None of the values below was calculated or measured; each is a machine-learned estimate of what the named method would yield. Some random noise has been added.

With ML-estimated r2SCAN, the segregation energy (final minus initial energy as the dopant leaves the semiconductor interior for the best interface site) for the P_Ge substitutional defect at the junction of Lu3Si5 (AlB2 type with ordered vacancies) and Ge(111) (remark: an idealized interface) is about -1.61 eV.
In the ML-estimated r2SCAN description of the O_i defect sitting between the La5Si3 film and the Ge(001) surface (remark: an idealized interface), the bulk-to-interface segregation energy is -4.51 eV.
For the segregation energy (negative when the best interface site is more stable than a site inside the semiconductor) of one vanadium atom in an interstitial position at the plane of contact between TiGe2 and Si(111) (remark: an idealized interface), ML-estimated r2SCAN yields -2.3 eV.
Going by ML-estimated r2SCAN, the segregation energy (dopant energy at the best interface site minus that inside the semiconductor) for interstitial Cu at the junction of amorphous Lu2O3 and Ge(001) (remark: an idealized interface; a learned potential made the glass) should be -0.7 eV.
The ML-estimated r2SCAN prediction for the bulk-to-interface segregation energy of the Zn interstitial at the interface between Rh and Si(001) (remark: an idealized interface) is about -2.1 eV.
Evaluating the dopant segregation energy for a single Na interstitial where V (bcc) meets SiGe(110) (remark: an idealized interface) with ML-estimated r2SCAN gives about -1.03 eV.
For Sb occupying one Si site located at the Si(001)/amorphous HfTiO4 boundary (remark: an idealized interface; a learned potential made the glass), ML-estimated r2SCAN gives the best-site segregation energy (interface minus semiconductor interior) as about -0.31 eV.
Within the ML-estimated r2SCAN approximation, the interface segregation energy (referenced to the dopant inside the semiconductor, negative if the best interface site attracts it) for an interface between Be and Ge(110) containing a substitutional Al atom (remark: an idealized interface) takes the value about -0.84 eV.
The table lists the ML-estimated r2SCAN segregation energy (energy change on moving the dopant from inside the semiconductor to its most stable interface site) for substitutional Te on the Si site at the junction of Ti2N (relaxed from COD 1100031) and Si(001) (remark: an idealized interface) as -2.42 eV.
With ML-estimated r2SCAN, the solute segregation energy (energy with the dopant at its preferred interface site less that with it in the semiconductor) for P substituting for Si placed at the TiPt8-on-Si(110) interface (remark: an idealized interface) is -0.4 eV.
ML-estimated r2SCAN best-site segregation energy (interface minus semiconductor interior) for one Se atom in place of a host Ge atom placed at the Ir2Si-on-Ge(001) interface (remark: an idealized interface): -2.1 eV.
For a substitutional Al atom sitting between the Yb film and the Si(110) surface (remark: an idealized interface), the interfacial segregation energy at the ML-estimated r2SCAN level of theory is about -0.9 eV.
System: substitutional N on the Si site at the buried interface of amorphous SnO2-covered Si(001) (remark: an idealized interface; a learned potential made the glass); functional: ML-estimated r2SCAN; segregation energy (best interface site versus semiconductor bulk, negative values favour pile-up): about -1.7 eV.
Modelling an interstitial Al atom at the interface of Nb6C5 on Si(111) (remark: an idealized interface) with ML-estimated r2SCAN, one finds that the solute segregation energy (energy with the dopant at its preferred interface site less that with it in the semiconductor) is -2.4 eV.
